# Estimates from a network trained on simulations for materials that may not exist

Task: estimate the ML-r2SCAN meta-GGA result for Ni$_{18}$In$_{3}$SbP$_{2}$(111) (#38).
Answer: ΔE_H$_{2}$O* (r2SCAN) -0.58 eV

Q: What does ML-RPBE give for MoO(100) (#221)?
A: The CH$_{3}$ adsorption energy (RPBE) is 0.52 eV.

Task: estimate the ML-RPBE result for the (211) surface of TiO2 (Pnnm).
Answer: E$_{ad}$ of H using RPBE 0.15 eV

Q: What does an ML model of the study of adsorption in HSE06+D4 (starting from r2SCAN+rVV10's structures) give for MoV$_{2}$ZrO$_{10}$(10$\bar{1}$) (#4)?
A: The adsorption energy ΔE_H calculated with HSE06+D4 is -0.96 eV.

Task: estimate the ML-r2SCAN meta-GGA result for K$_{11}$Bi$_{7}$Sb$_{5}$S$_{23}$(001) (#6).
Answer: ΔE_NH$_{3}$* (r2SCAN) -0.83 eV

Q: What does ML-r2SCAN meta-GGA give for Al$_{4}$MgAs$_{4}$Se(11$\bar{2}$0) (#160)?
A: The oxygen adsorption energy calculated with the r²SCAN functional is -0.02 eV.

Task: estimate the ML-RPBE result for Ni$_{2}$Ge$_{5}$(100) (#15).
Answer: E$_{ad}$ of C using RPBE 3.78 eV

Q: What does an ML model of the study of adsorption in HSE06+D4 (starting from r2SCAN's structures) give for the (102) surface of LiEu2Al (P4/mmm)?
A: The adsorption energy ΔE_S calculated with HSE06+D4 is -3.17 eV.

Task: estimate the ML-RPBE result for Hg$_{2}$LaSb$_{3}$(010) (#63).
Answer: E$_{ad}$ of C using RPBE 4.31 eV

Task: estimate the ML model of the study of adsorption in HSE06 (starting from r2SCAN's structures) result for Zn$_{4}$Cu$_{3}$(0001) (#176).
Answer: OH adsorption energy (HSE06) -0.04 eV

Task: estimate the ML-RPBE result for the (001) surface of Gd31Bi29O (Cm).
Answer: E$_{ad}$ of H using RPBE -0.25 eV

Task: estimate the ML model of the study of adsorption in HSE06+D4 (starting from r2SCAN's structures) result for ScBaSi(001) (#129).
Answer: adsorption energy ΔE_N calculated with HSE06+D4 -1.01 eV